1. Ba₇LaZn₁₂Ge₃Au₁₃ in P4/mmm, (110) slab: ML-DFT-LDA work function Φ 3.53 eV